# Surrogate-model predictions for materials that may not exist

We ran ML-r2SCAN+rVV10 on Ni2SbP2 [P63/mmc] and found that its ε″ (interband, 1 eV) is 35. We ran ML-r²SCAN on AuVPd2Zn2 [P-3m1] and found that its ε″ (interband, 1 eV) is 43. We ran ML-r²SCAN on CrZn3 [Cmcm] and found that its ε″ (interband, 1 eV) is 35. We ran ML-r²SCAN on Nb4C2AsS [P-6m2] and found that its ε″ (interband, 1 eV) is 45. When YAl3Te4 [R-3m] is calculated with ML-r2SCAN+rVV10, the ε″ (interband, 1 eV) is 3.1. We ran ML-r²SCAN on IrPt6Fe [P4/mmm] and found that its ε″ (interband, 1 eV) is 67. When Al5Pd5Pt2Rh3W5 [Cmcm] is calculated with ML-r²SCAN, the ε″ (interband, 1 eV) is 40. When Ca9Ga3Pt6Rh2 [Pm-3m] is calculated with ML-r²SCAN, the ε″ (interband, 1 eV) is 37. We ran ML-r²SCAN on Ta3ZrRu4 [R-3m] and found that its ε″ (interband, 1 eV) is 33. When CaZr10In2Sn2Ru2 [P-3m1] is calculated with ML-r²SCAN, the ε″ (interband, 1 eV) is 35. We ran ML-r²SCAN on ZrNbPt6 [P4/mmm] and found that its ε″ (interband, 1 eV) is 27. When Ti2NiMg3 [P63/mmc] is calculated with ML-r²SCAN, the ε″ (interband, 1 eV) is 37. We ran ML-r²SCAN on Ag5IrP [P4/mmm] and found that its ε″ (interband, 1 eV) is 25. We ran ML-r²SCAN on Ga2Zr5N3 [R-3m] and found that its ε″ (interband, 1 eV) is 36. When La5Y5Ga4Cu2Rh8 [P1] is calculated with ML-r²SCAN, the ε″ (interband, 1 eV) is 34. We ran ML-r²SCAN on La9In2Ga [P4/mmm] and found that its ε″ (interband, 1 eV) is 46. We ran ML-r²SCAN on La2In3ZnSi4 [P-4m2] and found that its ε″ (interband, 1 eV) is 40. When Ni3GaSi6 [R-3m] is calculated with ML-r²SCAN, the ε″ (interband, 1 eV) is 16. We ran ML-r²SCAN on TaPd6In5 [Cmmm] and found that its ε″ (interband, 1 eV) is 39. We ran ML-r²SCAN on Ba2ScPt7Te3 [I-4m2] and found that its ε″ (interband, 1 eV) is 24. When PbPd5Zn [Cm] is calculated with ML-r²SCAN, the ε″ (interband, 1 eV) is 42. We ran ML-r²SCAN on Ca2GdSnO [P4/mmm] and found that its ε″ (interband, 1 eV) is 11. We ran ML-r²SCAN on CaMgNb2 [Cmcm] and found that its ε″ (interband, 1 eV) is 39. We ran ML-r²SCAN on TiPd12In3 [P4/mmm] and found that its ε″ (interband, 1 eV) is 34. We ran ML-r2SCAN+rVV10 on CeAmPo6 [P4/nmm] and found that its ε″ (interband, 1 eV) is 19. We ran ML-r²SCAN on Ba2Ag6InBi [C2/m] and found that its ε″ (interband, 1 eV) is 34. We ran ML-r²SCAN on Co4ZnSiN2 [P-6m2] and found that its ε″ (interband, 1 eV) is 35. We ran ML-r²SCAN on Y3Zr2Ga4Pt9 [Pm-3m] and found that its ε″ (interband, 1 eV) is 32. When BaAcMnS4 [Cmcm] is calculated with ML-r²SCAN, the ε″ (interband, 1 eV) is 3.3. We ran ML-r²SCAN on Ba4Hf3Zr3Ga2Ge8 [P-4m2] and found that its ε″ (interband, 1 eV) is 18. We ran ML-r²SCAN on Mg4PdIrSi2 [P-6m2] and found that its ε″ (interband, 1 eV) is 13. When In2PtGa8 [P4/mmm] is calculated with ML-r²SCAN, the ε″ (interband, 1 eV) is 80.